Surrogate-model predictions

Calculations on a film of HfIr3(100) on SrNbO3(010) with ML-predicted r2SCAN+rVV10 yield a work of separation W_sep of 3.79 J/m^2.

Calculations on Pnma PtSi(011) on Pm-3m MgAg(100) with ML-predicted r2SCAN+rVV10 yield a work of separation W_sep of 2.1 J/m^2.

Calculations on I4/mcm Pt3Ge(101) on R-3m HgIn(01-12) with ML-predicted r2SCAN+rVV10 yield a work of separation W_sep of 2.21 J/m^2.

Calculations on a film of YSi(001) on Sn(100) with ML-predicted r2SCAN+rVV10 yield a work of separation W_sep of 1.51 J/m^2.

With ML-predicted r2SCAN+rVV10, we obtain for Li(110) on Nb2C(01−12) (anti-CdI2 structure) (remark: this method has passed no lab check, and failed one on pairs that react) a work of separation W_sep of 1.96 J/m^2.

Calculations on MoSi2(110) with a Be(0001) overlayer with ML-predicted r2SCAN+rVV10 (remark: this method has passed no lab check, and failed one on pairs that react) yield a work of separation W_sep of 2.81 J/m^2.

Calculations on Pm-3m ScPt3(111) on Fddd TiSi2(010) with ML-predicted r2SCAN+rVV10 yield a work of separation W_sep of 3.86 J/m^2.

Calculations on a film of NdCd(111) on BeO(0001)B with ML-predicted r2SCAN+rVV10 (remark: this method failed a lab check: work of separation) yield a work of separation W_sep of 2.22 J/m^2.

With ML-predicted r2SCAN+rVV10, we obtain for a film of ErSb(100) on V3Ge(100) a work of separation W_sep of 2.07 J/m^2.

With ML-predicted r2SCAN+rVV10, we obtain for a film of Zr2Ni(110) on Al4CO4(110) (remark: this method failed a lab check: work of separation) a work of separation W_sep of 2.26 J/m^2.

With ML-predicted r2SCAN+rVV10, we obtain for Cmcm ScSi(010) on Fm-3m Au(110) a work of separation W_sep of 3.14 J/m^2.

Calculations on Ti5Si3(10−10) with an AgMg(110) overlayer with ML-predicted r2SCAN+rVV10 (remark: this method has passed no lab check, and failed one on pairs that react) yield a work of separation W_sep of 2.21 J/m^2.

Calculations on a film of NbIr(100) on ZrTe5(021) with ML-predicted r2SCAN+rVV10 yield a work of separation W_sep of 2.61 J/m^2.

Calculations on a film of NdSe(100) on Hf3Te2(001) with ML-predicted r2SCAN+rVV10 yield a work of separation W_sep of 0.61 J/m^2.

Calculations on a film of Nb5B6(010) on Co2Si(100) with ML-predicted r2SCAN+rVV10 yield a work of separation W_sep of 5.97 J/m^2.

Calculations on a film of FePd(001) on KF(100) with ML-predicted r2SCAN+rVV10 (remark: this method failed a lab check: work of separation) yield a work of separation W_sep of 0.96 J/m^2.

Calculations on a film of HfW2(100) on Bi3Se4(0001) with ML-predicted r2SCAN+rVV10 yield a work of separation W_sep of 3.38 J/m^2.

With ML-predicted r2SCAN+rVV10, we obtain for a film of BaMoO4(001) on rhombohedral Al2O3(0001) a work of separation W_sep of 1.19 J/m^2.

With ML-predicted r2SCAN+rVV10, we obtain for a film of NdZn(111) on BaSi2O5(100) (remark: this method failed a lab check: work of separation) a work of separation W_sep of 1 J/m^2.

Calculations on a film of PdCoO2(01-15) on GeAsSe(001) with ML-predicted r2SCAN+rVV10 (remark: this method failed a lab check: work of separation) yield a work of separation W_sep of 1.33 J/m^2.

With ML-predicted r2SCAN+rVV10, we obtain for P42/nmc Nb4O5(201) on P3121 BaZnO2(10-10) (remark: this method failed a lab check: work of separation) a work of separation W_sep of 1.9 J/m^2.

With ML-predicted r2SCAN+rVV10, we obtain for a film of ThGe(100) on BiInO3(110) (remark: this method failed a lab check: work of separation) a work of separation W_sep of 1.33 J/m^2.

With ML-predicted r2SCAN+rVV10, we obtain for I41/amd WB(112) on I4/mmm ZrAl3(001) a work of separation W_sep of 3.63 J/m^2.

With ML-predicted r2SCAN+rVV10, we obtain for P63/mmc Ti(10-11) on Fm-3m Ac(100) a work of separation W_sep of 2.26 J/m^2.

Calculations on a film of Ti3Al(20-21) on Nb(110) with ML-predicted r2SCAN+rVV10 yield a work of separation W_sep of 4 J/m^2.

Calculations on Co(0001) on TiSi2(010) (C49 structure) with ML-predicted r2SCAN+rVV10 (remark: this method has passed no lab check, and failed one on pairs that react) yield a work of separation W_sep of 4.05 J/m^2.

With ML-predicted r2SCAN+rVV10, we obtain for a film of Y2C3(110) on MnPt(001) a work of separation W_sep of 2.37 J/m^2.

Calculations on ZrSi(210) with a Pt3Sn(111) overlayer with ML-predicted r2SCAN+rVV10 (remark: this method has passed no lab check, and failed one on pairs that react) yield a work of separation W_sep of 3.4 J/m^2.

With ML-predicted r2SCAN+rVV10, we obtain for a film of AcH2(111) on Sb2Te3(0001) (remark: this method failed a lab check: work of separation) a work of separation W_sep of 1.31 J/m^2.

With ML-predicted r2SCAN+rVV10, we obtain for I41/amd Mo2N(101) on P6/mmm TaB2(10-11) a work of separation W_sep of 3.91 J/m^2.

Calculations on I-42d CuInSe2(110) on R-3m KTbS2(10-14) with ML-predicted r2SCAN+rVV10 yield a work of separation W_sep of 0.5 J/m^2.

With ML-predicted r2SCAN+rVV10, we obtain for a film of HoRh(110) on HfSi(001) a work of separation W_sep of 2.93 J/m^2.